Estimated by a model fitted to DFT

1. zinc-blende ZnSe (F-43m), P on Zn's site next to interstitial H: estimated HSE06 (remark: shallow levels aren't counted) +2/0 level, VBM-referenced 1.09 eV
2. h-BN (P63/mmc), Ta substituting for B immediately neighbouring O on the N sublattice: ML-predicted HSE06 (remark: shallow levels aren't counted) -1/-2 transition level relative to the CBM (downward) 0 eV
3. 4H-SiC, complex of Si at a site normally held by C and Sn substituting for Si at nearest-neighbour separation: surrogate HSE06 (remark: shallow levels aren't counted) location of ε(+1/0) above the valence band edge 0.58 eV
4. Ge (Fd-3m), migration of interstitial titanium, diamond-cubic, charge +3: ML-predicted r2SCAN diffusion barrier 1.3 eV